Calculated results with some random noise added

compound	space group	system	functional	remark	result
La2O3	No. 164	B(i) migration, hexagonal, q=-1, unpaired electrons: 2	approximate HSE06	If the spin changes on the way, to 0 unpaired electrons, the barrier in r2SCAN could be as low as 1.32 eV; If the spin changes on the way, to 0 unpaired electrons, the barrier in HSE06 could be as low as 1.39 eV	(0 0 1) in-plane migration barrier 1.53 eV
ordered Hf0.5Zr0.5O2	No. 7	C(i) migration, ordered ferroelectric, q=+4	approximate HSE06	-	migration barrier E_m in the [1 0 0] direction 0.69 eV
m-ZrO2	-	oxygen-site fluorine next to zirconium-site aluminum (FO–AlZr)	approximate HSE06	-	complex binding energy for neutral defects (> 0 is attractive) 4.64 eV
GaP	-	gallium monovacancy next to gallium-site silicon (VGa–SiGa)	approximate HSE06	Si_Ga–v_Ga can rearrange into a lower defect; v_Ga can rearrange into a lower defect	complex binding energy for Si(Ga) (q = +1) + V(Ga) (q = -2) → (Si(Ga)–V(Ga)) (q = -1) (> 0 is attractive) 0.5 eV
TiO2	No. 136	N(i) migration, rutile, q=+3	approximate r2SCAN	-	3D migration barrier 1.52 eV
MgO	Fm-3m	F on O's site next to interstitial H	approximate HSE06	-	trap level E_t − E_v (0/2+) 3.75 eV
sapphire (Al2O3)	-	aluminum-site magnesium next to aluminum-site germanium (MgAl–GeAl)	approximate HSE06	-	complex binding energy for Ge(Al) (q = +1) + Mg(Al) (q = -1) → (Ge(Al)–Mg(Al)) (q = 0) (> 0 is attractive) 0.64 eV
cubic Y2O3	Ia-3	Ge on Y's site next to interstitial O	approximate HSE06	Ge_Y–O_i(-1) is lower with its parts further apart	trap level E_t − E_v (3-/1-) 4.19 eV